Output of a DFT surrogate for materials that may not exist:

When F in Ti at 750 K is calculated with ML-r2SCAN meta-GGA, the free energy of segregation to grain boundaries is -0.2 eV.

We ran ML-r2SCAN meta-GGA on indium in aluminum at 800 K and found that its free energy of segregation to grain boundaries is -0.5 eV.

When iodine in nickel at 650 K is calculated with ML-r2SCAN meta-GGA, the free energy of segregation to grain boundaries is -1.3 eV.

When lanthanum in rhodium at 750 K is calculated with ML-r2SCAN meta-GGA, the free energy of segregation to grain boundaries is -1.8 eV.

When antimony in copper at 750 K is calculated with ML-r2SCAN meta-GGA, the free energy of segregation to grain boundaries is -0.7 eV.

We ran ML-r2SCAN meta-GGA on gallium in copper at 850 K and found that its free energy of segregation to grain boundaries is -0.2 eV.

We ran ML-r2SCAN meta-GGA on mercury in aluminum at 800 K and found that its free energy of segregation to grain boundaries is -0.4 eV.

We ran ML-r2SCAN meta-GGA on bromine in tantalum at 600 K and found that its free energy of segregation to grain boundaries is -1.6 eV.